At the ML-r2SCAN+rVV10 with HSE06 band edges level, a V_As center in As2O3 (arsenious oxide) in P-1, triclinic (remark: further charges may be stable) shows a trap level E_t − E_v (+/0) of 1.0 eV. At the ML-r2SCAN with HSE06 band edges level, a Ba_K center in KTiBr5 in Fdd2, orthorhombic (remark: further charges may be stable) shows a trap level E_t − E_v (+/0) of 2.0 eV. According to ML-r2SCAN+rVV10 with HSE06 band edges, a P_In center in In2AlP3 in Imm2, orthorhombic (remark: further charges may be stable) has a trap level E_t − E_v (+/0) of 1.2 eV. According to ML-r2SCAN with HSE06 band edges, a V_S center in ZnY2S4 thiospinel (remark: further charges may be stable) has a trap level E_t − E_v (+/0) of 1.7 eV. At the ML-hybrid DFT (HSE06) level, Zr on Y's site in Y2Si2O7 in P21/c (remark: further charges may be stable) shows a trap level E_t − E_v (+/0) of 5.3 eV. At the ML-hybrid DFT (HSE06) level, a F_i center in CaMgF4 in Cmc21, orthorhombic (remark: further charges may be stable) shows a trap level E_t − E_v (+/0) of 0.8 eV. At the ML-hybrid DFT (HSE06) level, a Cl_O center in LuNbO4 (lutetium orthoniobate) in I41/a, tetragonal (remark: further charges may be stable) shows a trap level E_t − E_v (+/0) of 3.9 eV. According to ML-r2SCAN+rVV10 with HSE06 band edges, Se vacancy in KDySe2 in R-3m (remark: further charges may be stable; 4f levels left out) has a trap level E_t − E_v (+/0) of 2.4 eV. At the ML-hybrid DFT (HSE06) level, a Cl_F center in trigonal potassium germanium fluoride (remark: further charges may be stable) shows a trap level E_t − E_v (+/0) of 1.8 eV. According to ML-hybrid DFT (HSE06), a Si_Sr center in NaSr3SiS3 in Pban, orthorhombic (remark: further charges may be stable) has a trap level E_t − E_v (+/0) of 0.5 eV. At the ML-r2SCAN with HSE06 band edges level, a Ge_i center in ZrGe2O6 in C2/c, monoclinic (remark: further charges may be stable) shows a trap level E_t − E_v (+/0) of 4.1 eV. At the ML-r2SCAN with HSE06 band edges level, an In_Cd center in CdAlSbTe in Pmn21, orthorhombic (remark: further charges may be stable) shows a trap level E_t − E_v (+/0) of 1.6 eV. According to ML-r2SCAN with HSE06 band edges, O on N's site in Hf3N4 in I-43d (remark: further charges may be stable) has a trap level E_t − E_v (+/0) of 1.9 eV. At the ML-r2SCAN with HSE06 band edges level, a Mo_Nb center in monoclinic strontium metaniobate (remark: further charges may be stable) shows a trap level E_t − E_v (+/0) of 3.5 eV. At the ML-r2SCAN+rVV10 with HSE06 band edges level, a Sn_Te center in SrSn3Te4 in P4/mmm, tetragonal (remark: further charges may be stable) shows a trap level E_t − E_v (+/0) of 0.0 eV. At the ML-r2SCAN+rVV10 with HSE06 band edges level, a Fe_Ba center in Ba2InAlP4 in I-4, tetragonal (remark: further charges may be stable) shows a trap level E_t − E_v (+/0) of 0.3 eV. According to ML-DD-RSH-CAM, As vacancy in HgAs2 in P43212 (remark: further charges may be stable) has a trap level E_t − E_v (+/0) of 0.4 eV. According to ML-hybrid DFT (HSE06), a Cl_O center in YGaO3 in Pnma, orthorhombic (remark: further charges may be stable) has a trap level E_t − E_v (+/0) of 5.7 eV. According to ML-hybrid DFT (HSE06), a Li_Mg center in Cs2Mg5Np2Zn12Te21 in R3m, rhombohedral (remark: further charges may be stable) has a trap level E_t − E_v (+/0) of 0.1 eV. At the ML-r2SCAN with HSE06 band edges level, a Mg_Cu center in stannite Cu2BeSnS4 (remark: further charges may be stable) shows a trap level E_t − E_v (+/0) of 1.1 eV. According to ML-hybrid DFT (HSE06), a Si_N center in InN (indium mononitride) in P63mc, hexagonal (remark: further charges may be stable) has a trap level E_t − E_v (+/0) of 0.6 eV. According to ML-r2SCAN with HSE06 band edges, interstitial O in NaNb3O8 in Cmcm (remark: further charges may be stable) has a trap level E_t − E_v (+/0) of 1.7 eV. At the ML-hybrid DFT (HSE06) level, a V_Ge center in Ge7OsF22 in I4/m, tetragonal (remark: further charges may be stable) shows a trap level E_t − E_v (+/0) of 0.6 eV. According to ML-r2SCAN+rVV10 with HSE06 band edges, a Pb_Bi center in Ba2MgBi2 in Cmc21, orthorhombic (remark: further charges may be stable) has a trap level E_t − E_v (+/0) of 0.0 eV. According to ML-hybrid DFT (HSE06), a Si_S center in Si2S3 in Cc, monoclinic (remark: further charges may be stable) has a trap level E_t − E_v (+/0) of 1.1 eV. According to ML-r2SCAN with HSE06 band edges, a Sb_Se center in BiIrSe in P213, cubic (remark: further charges may be stable) has a trap level E_t − E_v (+/0) of 0.2 eV. At the ML-r2SCAN+rVV10 with HSE06 band edges level, interstitial H in Nb2S9 in P-1 (remark: further charges may be stable) shows a trap level E_t − E_v (+/0) of 0.3 eV. According to ML-DD-RSH-CAM, an O_Se center in Rb2Pd3Se4 in Fddd, orthorhombic (remark: further charges may be stable) has a trap level E_t − E_v (+/0) of 0.0 eV. At the ML-hybrid DFT (HSE06) level, Mg on Li's site in LiGdTe2 in P3m1 (remark: further charges may be stable) shows a trap level E_t − E_v (+/0) of 2.0 eV. At the ML-hybrid DFT (HSE06) level, a Sc_Ca center in Ca3Ta5Ga2F33 in Pnma, orthorhombic (remark: further charges may be stable) shows a trap level E_t − E_v (+/0) of 4.0 eV. According to ML-r2SCAN with HSE06 band edges, In on Mo's site in LiInMo3S8 in P3m1 (remark: further charges may be stable) has a trap level E_t − E_v (+/0) of 0.4 eV. At the ML-hybrid DFT (HSE06) level, a Cl_S center in Bi3In5S12 in C2/m, monoclinic (remark: further charges may be stable) shows a trap level E_t − E_v (+/0) of 2.1 eV.